Estimates, from a fitted model

# ML-estimated electron effective mass [m₀]; ML-estimated band-gap energy [electron volts]; ML-estimated characteristic Debye temperature [kelvin]; ML-estimated highest phonon frequency [cm⁻¹]; ML-estimated volume per atom [Å³ per atom]
Cd1.45In1.1Mg0.0225Sn0.4275O4 = 0.196 2.91 364 645 12.86
AgDy5Se8 = 0.58 1.71 220 216 25.3
In2Ga5As7 = 0.0438 1.05 303 261 24.0
InGaCu2O5 = 0.51 2.44 422 689 11.41
B1.88Y0.12Se3 = 1.35 2.18 218 907 21.7
Hg3N2 (space group #206) = 0.138 0.83 146 530 18.22
Cd0.15Be0.85GeAs2 = 0.330 1.35 374 541 20.3
P0.6698Te0.3152Se2 = 0.445 1.63 157 433 27.4
PrTeBr = 0.61 1.70 187 177 31.9
Pb0.5Sn0.5Se (space group #225) = 0.053 0.09 181 44.7 28.0
Ba4La2Nb2SiO14 = 1.46 4.01 351 918 15.56
CuGa5S8 = 0.271 2.57 323 397 20.5
Rb6Re9B2P25 = 1.01 0.88 298 714 20.2
In0.1Ga0.9As = 0.050 1.26 326 270 23.1
ZnCl = 0.52 4.09 183 319 24.3
CBrCl3 = 1.88 4.70 148 1124 27.6